Surrogate-model predictions

PrMg(110)/TaGe2(10-10)
functional: ML-r2SCAN+rVV10
work of separation: 2.65 J/m²

YB4(001)/MoC(10-10)
functional: ML-r2SCAN+rVV10
work of separation: 3.33 J/m²

TmAu(111)/TiS3(001)
functional: ML-r2SCAN+rVV10
remark: this method failed a lab check: work of separation
work of separation: 2.62 J/m²

MgAl2O4(001) (spinel structure) with a Pb(111) overlayer
functional: ML-r2SCAN+rVV10
remark: this method failed a lab check: a work of adhesion's change between two substrates
work of separation: 0.41 J/m²

Pm-3m LiTl(100) on Cmc21 SrBi2Ta2O9(100)
functional: ML-r2SCAN+rVV10
remark: this method failed a lab check: work of separation
work of separation: 1.72 J/m²

Si2N2O(010) (sinoite structure) with a TiAl(101) overlayer
functional: ML-r2SCAN+rVV10
remark: this method failed its lab check
work of separation: 2.57 J/m²

Pnma Co2Si(100) on P-6m2 ZrTe(10-11)
functional: ML-r2SCAN+rVV10
work of separation: 3.67 J/m²

ScNbO4(110)/ZrS3(001)
functional: ML-r2SCAN+rVV10
work of separation: 0.38 J/m²

ZrAl3(101)/ZrC(100)
functional: ML-r2SCAN+rVV10
work of separation: 2.53 J/m²

VN(100)/NbO(100)
functional: ML-r2SCAN+rVV10
work of separation: 4.36 J/m²

P63/mmc V2GaC(0001) on Cmcm YSi(010)
functional: ML-r2SCAN+rVV10
work of separation: 2.8 J/m²

PtSn(10-10)/CuBr(100)
functional: ML-r2SCAN+rVV10
remark: this method failed a lab check: work of separation
work of separation: 0.87 J/m²

Fm-3m Cu(111) on P42/mnm TiO2(100)
functional: ML-r2SCAN+rVV10
remark: this method failed a lab check: work of separation
work of separation: 0.78 J/m²

TiGe2(010)/ScB12(111)
functional: ML-r2SCAN+rVV10
work of separation: 3.63 J/m²

WB(001)/Ti2N(110)
functional: ML-r2SCAN+rVV10
work of separation: 4.44 J/m²

PtSn2(110)/KZnF3(110)
functional: ML-r2SCAN+rVV10
remark: this method failed a lab check: work of separation
work of separation: 0.41 J/m²

I4/mcm Ir3Si(001) on P4/nmm CuMnAs(001)
functional: ML-r2SCAN+rVV10
work of separation: 4.84 J/m²

cubic CdSe(110)/CuAlS2(110)
functional: ML-r2SCAN+rVV10
work of separation: 0.53 J/m²

Sn(110)/CaPtO3(010)
functional: ML-r2SCAN+rVV10
remark: this method failed a lab check: work of separation
work of separation: 2.86 J/m²

IrGe(001)/Tm(10-10)
functional: ML-r2SCAN+rVV10
work of separation: 4.44 J/m²

Fm-3m HfO2(110) on I-42d AgAlSe2(101)
functional: ML-r2SCAN+rVV10
work of separation: 1.13 J/m²

Pmn21 Cu2CdSiS4(110) on Fm-3m BaS(100)
functional: ML-r2SCAN+rVV10
work of separation: 0.47 J/m²

Dy2O2Te(101)/ZnSiO3(110)
functional: ML-r2SCAN+rVV10
work of separation: 1.12 J/m²

Ru5Si3(010)/KCuO2(110)
functional: ML-r2SCAN+rVV10
remark: this method failed a lab check: work of separation
work of separation: 1.42 J/m²

TiC(100)/BaSiF6(10-10)
functional: ML-r2SCAN+rVV10
remark: this method failed a lab check: work of separation
work of separation: 0.44 J/m²

V2C(110)/ThGe(100)
functional: ML-r2SCAN+rVV10
work of separation: 3 J/m²

PrH2(110)/GaAs(100)
functional: ML-r2SCAN+rVV10
remark: this method failed a lab check: work of separation
work of separation: 1.63 J/m²

ErSb(100)/CaS(100)
functional: ML-r2SCAN+rVV10
remark: this method failed a lab check: work of separation
work of separation: 0.51 J/m²

MgCu2(111)/Re(10-11)
functional: ML-r2SCAN+rVV10
work of separation: 4.15 J/m²

SrMg(100)/Zr2Ni(101)
functional: ML-r2SCAN+rVV10
work of separation: 2.17 J/m²

Ge(100)/Ba2ZrO4(001)
functional: ML-r2SCAN+rVV10
work of separation: 1.58 J/m²

Ti-terminated TiB2(0001) (aluminium diboride structure) with a TiAl(101) overlayer
functional: ML-r2SCAN+rVV10
remark: this method has passed no lab check, and failed one on pairs that react
work of separation: 4.25 J/m²